Learned estimates of DFT results (not simulated directly):

1. K3O3Sc (space group I-43m): ML-DFT-r2SCAN electronic permittivity 2.71
2. CsSb2 (space group C2/m): ML-r²SCAN and r²SCAN+rVV10 electronic permittivity 7.83
3. BaCaErO6Sb (space group P-1): ML-DFT-r2SCAN electronic permittivity by r2SCAN 3.81
4. O5Sn3V (space group P4mm): ML-r²SCAN+U electronic permittivity 6.26
5. beryllium titanate (BeTiO3) (space group R-3): ML-r²SCANh electronic permittivity 4.68
6. N2O6Sn (space group P21): ML-DFT-HSE06 electronic permittivity 2.78
7. Ca2NPSr (space group P2/c): ML-DFT-HSE06 electronic permittivity 6.32
8. Mg2Cd3TeO4 (space group I-4m2): ML-DFT-HSE06 electronic permittivity 4.91
9. hafnium pyrophosphate (HfP2O7) (space group Pnnm): ML-DFT-r2SCAN electronic permittivity by r2SCAN 2.61
10. CdO2Sr (space group Pnma): ML-DFT-HSE06 electronic permittivity 4.11
11. RbCeGeSe4 (space group P-1): ML-DFT-HSE06 electronic permittivity 4.74
12. O6Ra2SrU (space group R-3): ML-DFT-r2SCAN electronic permittivity by r2SCAN 3.92
13. Au2SnSrTe4 (space group I222): ML-DFT-HSE06 electronic permittivity 8.8
14. Mg3O8TaV (space group I-43m): ML-DFT-r2SCAN electronic permittivity 3.38
15. AgCeSe2 (space group I41md): ML-DFT-r2SCAN electronic permittivity 8.6
16. Ca2HfO4 (space group Imma): ML-DFT-r2SCAN electronic permittivity by r2SCAN 3.49